{"formula": "amorphous Si14.6W14O71.3", "xc": "ML-r²SCAN with HSE06's shift", "remark": "a learned potential made the glass; this method failed a lab check", "predicted optical band gap E_g from the Tauc plot [eV]": 4.31}
{"formula": "amorphous silicon-tellurium-selenium (34 at.% Si, 25 at.% Te and 41 at.% Se)", "xc": "ML-r²SCAN with HSE06's shift", "remark": "a learned potential made the glass; this method failed a lab check", "predicted optical band gap E_g from the Tauc plot [eV]": 1.83}
{"formula": "amorphous La35.9Zr7.3Y2.3O20.2N34.4", "xc": "ML-r²SCAN with HSE06's shift", "remark": "a learned potential made the glass; this method failed a lab check", "predicted optical band gap E_g from the Tauc plot [eV]": 2.61}
{"formula": "amorphous N61Si25Ca14 oxide", "xc": "ML-r²SCAN with HSE06's shift", "remark": "a learned potential made the glass; this method failed a lab check", "predicted optical band gap E_g from the Tauc plot [eV]": 4.76}